Surrogate-model predictions

Crystal  System  Functional  Binding energy in the neutral charge state [eV]
diamond  S_C substitutional defect directly beside an extra Li atom between lattice sites  surrogate HSE06  2.78